triclinic CaZnHgTeS2 (space group No. 2), at 300 kelvin by ML-r2SCAN+rVV10 => four phonon percent of heat carrying phonons scattering 20.9
monoclinic AlMoPo2O8 (space group No. 12), at 300 kelvin by ML-r2SCAN+U => four phonon percent of heat carrying phonons scattering 7.2
hexagonal Sr3ZrO5 (space group No. 187), at 300 kelvin by ML-DFT (r2SCAN) => four phonon percent of heat carrying phonons scattering 11.8
Sr3Fe2Si3O12 (space group Ia-3d), at 300 K by ML-r2SCAN+U => four phonon percent of heat carrying phonons scattering 3.19
KDy(SO4)2 (space group Pnna), at 300 K by ML-DFT (r2SCAN) => four phonon percent of heat carrying phonons scattering 12.7
orthorhombic SrSb (space group No. 61), at 300 kelvin by ML-r2SCAN+rVV10 => four phonon percent of heat carrying phonons scattering 5.8
monoclinic Ca2SiPbO6 (space group No. 14), at 300 kelvin by ML-DFT (r2SCAN) => four phonon percent of heat carrying phonons scattering 9.4
Gd6IrO12 (space group C2), at 300 K by ML-DFT (r2SCAN) => four phonon percent of heat carrying phonons scattering 4.68
orthorhombic Ca2CdAs2 (space group No. 36), at 300 kelvin by ML-r2SCAN+rVV10 => four phonon percent of heat carrying phonons scattering 6.6
cubic Rb3AsSe3 (space group No. 198), at 300 kelvin by ML-r2SCAN+rVV10 => four phonon percent of heat carrying phonons scattering 15.5
La2Al7Cr7Mo8O47 (space group P-1), at 300 K by ML-r2SCAN+U => four phonon percent of heat carrying phonons scattering 4.30
triclinic Sr2LaSbO6 (space group No. 2), at 300 kelvin by ML-DFT (r2SCAN) => four phonon percent of heat carrying phonons scattering 15.2
SnFe(SeO4)2 (space group P-1), at 300 K by ML-r2SCAN+U => four phonon percent of heat carrying phonons scattering 11.8
rhombohedral BiScTe3 (space group No. 160), at 300 kelvin by ML-r2SCAN+rVV10 => four phonon percent of heat carrying phonons scattering 7.2
BaYAlZnO5 (space group P21), at 300 K by ML-r2SCAN+U => four phonon percent of heat carrying phonons scattering 8.7
monoclinic ZnTeO4 (space group No. 15), at 300 kelvin by ML-DFT (r2SCAN) => four phonon percent of heat carrying phonons scattering 9.7
orthorhombic Sr3Sn2O7 (space group No. 36), at 300 kelvin by ML-DFT (r2SCAN) => four phonon percent of heat carrying phonons scattering 14.4
Ca2FeNbO6 (space group R3), at 300 K by ML-r2SCAN+U => four phonon percent of heat carrying phonons scattering 7.7
Y2OSe2 (space group P21/c), at 300 K by ML-DFT (r2SCAN) => four phonon percent of heat carrying phonons scattering 5.14
triclinic CaCdP2O7 (space group No. 2), at 300 kelvin by ML-DFT (r2SCAN) => four phonon percent of heat carrying phonons scattering 17.3
trigonal NaZnInF6 (space group No. 163), at 300 kelvin by ML-DFT (r2SCAN) => four phonon percent of heat carrying phonons scattering 11.9
trigonal BOF (space group No. 156), at 300 kelvin by ML-r2SCAN+rVV10 => four phonon percent of heat carrying phonons scattering 25.1
Sc2BP3O12 (space group P63/m), at 300 K by ML-r2SCAN+U => four phonon percent of heat carrying phonons scattering 25.1
monoclinic Sr7V4O19 (space group No. 12), at 300 kelvin by ML-DFT (r2SCAN) => four phonon percent of heat carrying phonons scattering 28.0